The numbers that follow are not calculations or measurements: all are machine-learned estimates of what the specified method would give. Some random noise has been added.

Within ML-HSE06 hybrid DFT, the capture energy (drop in energy on adding one neutral interstitial to the neutral cluster) for the defect in diamond-cubic Ge (Fd-3m, No. 227) made by adding an interstitial F atom to a cluster of one Se substituted next to a vacancy comes to 2.1 eV.
Our ML-HSE06 hybrid DFT estimate of the binding energy (positive if they attract) (between neutral defects) for the ($\mathrm{Cr_{Ge}}$ + $\mathrm{Sb_{Ge}}$) complex in zinc blende Si$_{0.5}$Ge$_{0.5}$ (an ordered alloy) is about 0.89 eV.
ML-HSE06 hybrid DFT binding energy of the complex for neutral pair from neutral constituents (> 0 is attractive) for a Sb_Si-Sᵢ pair in diamond cubic Si (#227): 0.6 eV.
The ML-HSE06 hybrid DFT functional places the binding energy (neutral defects, energy cost of separating the pair) for the bismuth-zirconium pair (Bi_{Si}–Zr_{i}) in zinc-blende Si0.5Ge0.5 (F-43m, chemically ordered alloy) at 0.32 eV.
The ML-HSE06 hybrid DFT result for the complex binding energy (neutral pair from neutral constituents, isolated defects minus complex) of Al on Ge's site next to Ru on Ge's site in diamond-cubic Ge (Fd-3m) is -0.1 eV.
The table lists the ML-HSE06 hybrid DFT E_b (positive means attraction) for neutral defects for Cr on Ge's site next to Ga on Ge's site in diamond-cubic Ge (Fd-3m) as about 0.1 eV.
With exchange and correlation described by ML-HSE06 hybrid DFT, the binding energy (neutral defects, > 0 is attractive) for the (Niᵢ–Sb_Ge) defect complex in diamond-cubic germanium is 0.5 eV.
